Estimates for ideal, clean interfaces

silver gallium telluride (110) with a RbSmSe2(10-14) overlayer by ML-r2SCAN+rVV10 => ideal work of separation (W_sep) 0.4 J/m2
ruthenium dioxide (110) with a tantalum diboride (10-11) overlayer by ML-r2SCAN+rVV10 => ideal work of separation (W_sep) 2.5 J/m2
calcium pyroniobate (110) with a LiC(011) overlayer by ML-r2SCAN+rVV10 => ideal work of separation (W_sep) 0.8 J/m2
Zr5Te4(110) with an iridium oxide (110) overlayer by ML-r2SCAN+rVV10 => ideal work of separation (W_sep) 2.6 J/m2
lead(111) on vanadium nitride (001) by ML-r2SCAN+rVV10 (remark: this method has passed no lab check, and failed one on pairs that react) => separation work 0.9 J/m2
yttrium(0001) on lanthanum scandate (010) by ML-r2SCAN+rVV10 (remark: this method failed a lab check: a work of adhesion's change between two substrates) => separation work 2.3 J/m2
lithium zinc nitride (110) with a niobium(110) overlayer by ML-r2SCAN+rVV10 (remark: this method failed a lab check: work of separation) => ideal work of separation (W_sep) 3.1 J/m2
P63/mmc Pt2Si3(10-10) on Fm-3m Ag(100) by ML-r2SCAN+rVV10 => ideal work of separation (W_sep) 2 J/m2
gallium arsenide (100) with a scandium monogermanide (001) overlayer by ML-r2SCAN+rVV10 (remark: this method failed a lab check: work of separation) => ideal work of separation (W_sep) 1.4 J/m2
thorium(111) with a titanium nitride (100) overlayer by ML-r2SCAN+rVV10 => ideal work of separation (W_sep) 2.2 J/m2
I4/mmm In(101) on F-43m BN(111)B by ML-r2SCAN+rVV10 (remark: this method failed a lab check: work of separation) => ideal work of separation (W_sep) 1.2 J/m2
barium hexafluoronickelate(IV) (11-20) with a bismuth(01-12) overlayer by ML-r2SCAN+rVV10 (remark: this method failed a lab check: work of separation) => ideal work of separation (W_sep) 0.9 J/m2